Surrogate-model predictions

tetragonal ZrO2, Hf_int in charge state +4 | surrogate HSE06 | long-range migration barrier 2.77 eV